Formula & Theory & Remark & Work per unit area to separate the interface into two free surfaces [J/m²] \\
\hline
film of Ni$_3$Sn$_4$(001) (C2/m) on IrO$_2$(101) (P4$_2$/mnm), coincidence cell 4 & ML-r²SCAN+rVV10 & this method failed a lab check & 2.09 \\
I4/mmm TiGa3(112) on Cmcm BaZnOS(010) & ML-r²SCAN+rVV10 & this method failed a lab check & 0.75 \\
film of Hf$_2$S(10$\bar{1}$0) (P6$_3$/mmc) on Cu(111) (Fm$\bar{3}$m), coincidence cell 2 & ML-r²SCAN+rVV10 & this method failed a lab check & 2.66 \\
film of In(001) (I4/mmm) on ZnGa$_2$O$_4$(100) (Fd$\bar{3}$m) & ML-r²SCAN+rVV10 & this method failed a lab check & 1.31 \\
film of TiAl(101) (P4/mmm) on CuS(0001) (P6$_3$/mmc) & ML-r²SCAN+rVV10 & this method failed a lab check & 3.44 \\
film of CdS(10$\bar{1}$0) (P6$_3$mc) on NaInS$_2$(10$\bar{1}$4) (R$\bar{3}$m) & ML-r²SCAN+rVV10 & this method failed a lab check & 0.50 \\
film of SrF$_2$(111) (Fm$\bar{3}$m) on Pr(0001) (P6$_3$/mmc) & ML-r²SCAN+rVV10 & this method failed a lab check & 0.84 \\
film of TiS$_3$(001) (P2$_1$/m) on CdS(110) (F$\bar{4}$3m) & ML-r²SCAN+rVV10 & this method failed a lab check & 0.28 \\